Approximate values from a learned model for materials that may not exist:

crystal	space group	method	effective mass (holes) [m0]
triclinic Al2 Se12 Sn1 V4 Y2	P1, triclinic	ML-r2SCAN+rVV10	6.8